amorphous Si–Hf–Mg–O–N (21.4 at.% Si, 12.1 at.% Hf, 6.8 at.% Mg, 31.6 at.% O and 28.1 at.% N) / ML-r2SCAN with HSE06's shift (remark: a learned potential made the glass; this method failed a lab check) / n(633 nm) 2.00
amorphous Hf–Sr–O (29.3 at.% Hf, 6 at.% Sr and 64.7 at.% O) / ML-r2SCAN with HSE06's shift (remark: a learned potential made the glass; this method failed a lab check) / n(633 nm) 2.02
amorphous Zr78Pd22 oxide / ML-r2SCAN with HSE06's shift (remark: a learned potential made the glass; this method failed a lab check) / n(633 nm) 2.21
amorphous B–Bi–Zr–Si–O (14.7 at.% B, 12.1 at.% Bi, 9.5 at.% Zr, 1.5 at.% Si and 62.2 at.% O) / ML-r2SCAN with HSE06's shift (remark: a learned potential made the glass; this method failed a lab check) / n(633 nm) 2.06
amorphous Si–Y–O–N (26.6 at.% Si, 13.1 at.% Y, 35 at.% O and 25.3 at.% N) / ML-r2SCAN with HSE06's shift (remark: a learned potential made the glass; this method failed a lab check) / n(633 nm) 1.90
amorphous Ta–Bi–Nb–Zr–O (14.3 at.% Ta, 9.5 at.% Bi, 4.5 at.% Nb, 3.5 at.% Zr and 68.2 at.% O) / ML-r2SCAN with HSE06's shift (remark: a learned potential made the glass; this method failed a lab check) / n(633 nm) 2.22
amorphous Mg–B–Hf–O–N (23.4 at.% Mg, 14.9 at.% B, 6.8 at.% Hf, 46.1 at.% O and 8.8 at.% N) / ML-r2SCAN with HSE06's shift (remark: a learned potential made the glass; this method failed a lab check) / n(633 nm) 1.79
amorphous Ta53Hf31Nb16 oxide / ML-r2SCAN with HSE06's shift (remark: a learned potential made the glass; this method failed a lab check) / n(633 nm) 2.10
amorphous Si–K–Al–B–O (18.3 at.% Si, 15.8 at.% K, 6.4 at.% Al, 2.1 at.% B and 57.4 at.% O) / ML-r2SCAN with HSE06's shift (remark: a learned potential made the glass; this method failed a lab check) / n(633 nm) 1.49
amorphous Ge–Ba–W–O (20.9 at.% Ge, 11.5 at.% Ba, 3.6 at.% W and 64 at.% O) / ML-r2SCAN with HSE06's shift (remark: a learned potential made the glass; this method failed a lab check) / n(633 nm) 1.77
amorphous Ge–Zn–Mg–O (16.3 at.% Ge, 13.8 at.% Zn, 11.7 at.% Mg and 58.2 at.% O) / ML-r2SCAN with HSE06's shift (remark: a learned potential made the glass; this method failed a lab check) / n(633 nm) 1.81
amorphous Zr–Hf–Si–Al–O (15.2 at.% Zr, 10.5 at.% Hf, 5.1 at.% Si, 3 at.% Al and 66.2 at.% O) / ML-r2SCAN with HSE06's shift (remark: a learned potential made the glass; this method failed a lab check) / n(633 nm) 2.02